Compound	Space group	System	Theory	Result
AgMn₂InS₄	I4̄2m	at 300 K	ML-r²SCAN	isotopically pure κph 2.46 W m⁻¹ K⁻¹
MgCaO2	Pna21	at 300 K	ML-r²SCAN	isotopically pure κph 13.8 W m⁻¹ K⁻¹
La₂MgTe₂S₂	Pm	at 300 K	ML-r2SCAN+rVV10	isotopically pure κph 2.10 W m⁻¹ K⁻¹
SrCoSeO₆	C2	at 300 K	ML-r2SCAN+U	isotopically pure κph 9.2 W m⁻¹ K⁻¹
Mn₆SeSO₁₂	P1̄	at 300 K	ML-r2SCAN+U	isotopically pure κph 2.33 W m⁻¹ K⁻¹
BiScS₃	R3c	at 300 K	ML-r2SCAN+U	isotopically pure κph 2.14 W m⁻¹ K⁻¹
B₂Te₅	Cmc2₁	-	ML-r2SCAN+rVV10	average LTC at room temperature excluding isotope scattering, from r2SCAN Boltzmann transport calculations 4.4 W m⁻¹ K⁻¹
Sc₃Ag₃TeSe₃S₂	P1	at 300 K	ML-r2SCAN+rVV10	isotopically pure κph 0.76 W m⁻¹ K⁻¹
AgNaCdSiS₄	I4̄	at 300 K	ML-r²SCAN	isotopically pure κph 0.91 W m⁻¹ K⁻¹
La₂SiO₅	Pnma	at 300 K	ML-r²SCAN	isotopically pure κph 2.50 W m⁻¹ K⁻¹
BaSrLi₆Hf₃Cu₂S₁₂	P2₁	at 300 K	ML-r2SCAN+rVV10	isotopically pure κph 1.06 W m⁻¹ K⁻¹
GaN3	P-4m2	at 300 K	ML-r²SCAN	isotopically pure κph 6.5 W m⁻¹ K⁻¹
AlIn3Ga2P6	C2	-	ML-r²SCAN	average LTC at room temperature excluding isotope scattering, from r2SCAN Boltzmann transport calculations 31.9 W m⁻¹ K⁻¹
NaFeVSe₄	Pnma	at 300 K	ML-r2SCAN+U	isotopically pure κph 0.96 W m⁻¹ K⁻¹
MgP₂O₆	C2/c	at 300 K	ML-r²SCAN	isotopically pure κph 5.4 W m⁻¹ K⁻¹
Sr₁₁(CN₂)₂N₆	P4₂/mnm	-	ML-r²SCAN	average LTC at room temperature excluding isotope scattering, from r2SCAN Boltzmann transport calculations 1.10 W m⁻¹ K⁻¹
ZnGa₂HfS₆	C2/m	-	ML-r²SCAN	average LTC at room temperature excluding isotope scattering, from r2SCAN Boltzmann transport calculations 2.99 W m⁻¹ K⁻¹
AgCaGaSe₃	Cm	-	ML-r2SCAN+rVV10	average LTC at room temperature excluding isotope scattering, from r2SCAN Boltzmann transport calculations 0.80 W m⁻¹ K⁻¹
Be₂Hf(CN₂)N₂	P3̄m1	temperature: 300	ML-r²SCAN	average LTC at room temperature excluding isotope scattering, from r2SCAN Boltzmann transport calculations 11.0 W m⁻¹ K⁻¹
BiThSbO₆	P3̄1c	at 300 K	ML-r²SCAN	isotopically pure κph 3.3 W m⁻¹ K⁻¹
ZrNiSn	F4̄3m	at 300 K	ML-r²SCAN	isotopically pure κph 19.4 W m⁻¹ K⁻¹
RbTiPo₂	C2/c	-	ML-r2SCAN+rVV10	average LTC at room temperature excluding isotope scattering, from r2SCAN Boltzmann transport calculations 0.75 W m⁻¹ K⁻¹
Sr₃CoNbO₇	Imm2	at 300 K	ML-r2SCAN+U	isotopically pure κph 3.22 W m⁻¹ K⁻¹
Y₂Se₂S	Immm	at 300 K	ML-r2SCAN+rVV10	isotopically pure κph 7.8 W m⁻¹ K⁻¹